LiGeF5 (space group Immm) was studied in ML-r²SCAN, where its hole effective mass m_h* equals 5 m₀.
Within ML-r²SCAN+rVV10 with HSE06 band edges, the ML TiS3/Ti2CCl2 interface (remark: this method failed a lab check) is found to have a φ_Bn of 0.3 eV.
HfTlBC (space group P6_3mc) was studied in ML-PBEsol with spin–orbit coupling, where its intrinsic resistivity at 300 K equals 14 micro-ohm cm.
Within ML-r²SCAN, FeAgSb4 (space group P2/m) is found to have a plasma frequency ω_p of 3.1 eV.
Within ML-r²SCAN, a (112)-oriented V2P3H5S10 surface (space group P2_1) (from the bulk band edges) is found to have an E_vac − E_VBM of 6.0 eV.
Ti migration by the vacancy mechanism in Sc5Ti3N8 (space group C2/m) (path: the easiest) was studied in ML-r²SCAN on a learned potential's paths, where its migration energy barrier equals 3.5 eV.
Within ML-HSE, Cs2GaF5 (space group P4/mmm) is found to have an estimated energy band gap of 7.7 eV.
amorphous Sn72P25Ga3 oxide was studied in ML-r²SCAN with HSE06's shift (remark: a learned potential made the glass; this method failed a lab check), where its estimated Tauc gap equals 3.0 eV.